ML estimates for known or invented materials (not simulated directly):

With ML-HSE06, we obtain for NaAsOS [Pmmn] an estimated minimum vertical band gap in the presence of SOC of 2.71 eV.